Values estimated by a neural network for real and hypothetical materials:

Task: estimate the ML-r²SCAN result for monoclinic Y₆Bi₂Br₁₅O₂F₅ (Pm).
Answer: electron effective mass 2.60 m_e

Q: What does ML-r2SCAN+rVV10 give for monoclinic C₁₁H₁₁NO₂ (P2₁/m)?
A: The electron effective mass is 5.1 m_e.

Task: estimate the ML-r2SCAN+rVV10 result for triclinic Sc₁₀H₈SnN₁₄ (P1̄).
Answer: electron effective mass 1.47 m_e

Q: What does ML-r²SCAN give for CePH (P63/mmc)?
A: The electron effective mass is 3.0 m_e.

Task: estimate the ML-r²SCAN result for Na2SrV4O12 (P4/nbm).
Answer: electron effective mass 10.9 m_e

Q: What does ML-r2SCAN+rVV10 give for monoclinic C₁₀H₂₁BrN₂O (P2₁)?
A: The electron effective mass is 3.7 m_e.

Task: estimate the ML-r2SCAN+rVV10 result for Sr3GeAs4 (Pnma).
Answer: electron effective mass 0.65 m_e

Task: estimate the ML-r²SCAN result for double perovskite Ca₂LaTaO₆.
Answer: electron effective mass 1.21 m_e

Q: What does ML-r2SCAN+U give for monoclinic Cs₂U₃TaO₁₂ (C2/m)?
A: The electron effective mass is 22.5 m_e.

Q: What does ML-r2SCAN+rVV10 give for P12H13NOS (P21)?
A: The electron effective mass is 3.1 m_e.

Q: What does ML-r2SCAN+U give for trigonal K₃FeP₂S₆ (P3̄m1)?
A: The electron effective mass is 4.9 m_e.

Q: What does ML-r²SCAN give for tetragonal Ba₃Pu₂O₅S₂ (I4/mmm)?
A: The electron effective mass is 12.5 m_e.

Task: estimate the ML-r²SCAN result for orthorhombic Pb₅Ga₆O₁₄ (Cmc2₁).
Answer: electron effective mass 0.74 m_e

Q: What does ML-r2SCAN+rVV10 give for triclinic C₁₆H₂₈N₂O₅S (P1)?
A: The electron effective mass is 8.9 m_e.

Task: estimate the ML-r2SCAN+rVV10 result for triclinic C₁₃H₁₁N₃O₂Os (P1̄).
Answer: electron effective mass 6.4 m_e

Task: estimate the ML-r2SCAN+rVV10 result for rhombohedral RbAgSn₂Br₆ (R3).
Answer: electron effective mass 0.92 m_e

Q: What does ML-r²SCAN give for CaNiClO6 (P21)?
A: The electron effective mass is 8.0 m_e.

Task: estimate the ML-HSE06 with spin-orbit coupling where it matters, over all directions result for rhombohedral BeAlSbSe (R3m).
Answer: electron effective mass 0.30 m_e

Q: What does ML-r2SCAN+rVV10 give for trigonal MnH₂₈C₂₂N₅O₅ (P3m1)?
A: The electron effective mass is 14.4 m_e.

Q: What does ML-r2SCAN+rVV10 give for monoclinic KAsTeS (Cc)?
A: The electron effective mass is 0.44 m_e.

Task: estimate the ML-r2SCAN+U result for monoclinic Tl₂CoF₄ (C2/m).
Answer: electron effective mass 0.64 m_e

Q: What does ML-r2SCAN+rVV10 give for orthorhombic Rb₂PtCl₃F (Amm2)?
A: The electron effective mass is 0.95 m_e.

Q: What does ML-r2SCAN+rVV10 give for AgCeSiS4 (P212121)?
A: The electron effective mass is 33 m_e.

Q: What does ML-r²SCAN give for MgCo2S4 (I-42m)?
A: The electron effective mass is 1.13 m_e.

Q: What does ML-r²SCAN give for cubic KAg₂AlF₆ (Fm3̄m)?
A: The electron effective mass is 0.55 m_e.

Task: estimate the ML-HSE06 with spin-orbit coupling where it matters, over all directions result for rhombohedral Mg₄NiO₅ (R3̄m).
Answer: electron effective mass 5.0 m_e

Task: estimate the ML-r2SCAN+rVV10 result for triclinic C₇H₆N₄NiS₂ (P1).
Answer: electron effective mass 7.1 m_e

Q: What does ML-r²SCAN give for rhombohedral Mg₃TeO₆ (R3̄)?
A: The electron effective mass is 0.45 m_e.

Q: What does ML-r²SCAN give for monoclinic Ga₂GeS (P2₁/m)?
A: The electron effective mass is 0.125 m_e.

Q: What does ML-r2SCAN+rVV10 give for monoclinic Mg₃Si₄O₁₀F₂ (Cc)?
A: The electron effective mass is 0.51 m_e.

Q: What does ML-r2SCAN+rVV10 give for hexagonal WMoSe₂S₂ (P6̄m2)?
A: The electron effective mass is 0.55 m_e.

Task: estimate the ML-r2SCAN+rVV10 result for monoclinic Rb₂Cs₂SnCl₆ (C2/m).
Answer: electron effective mass 1.01 m_e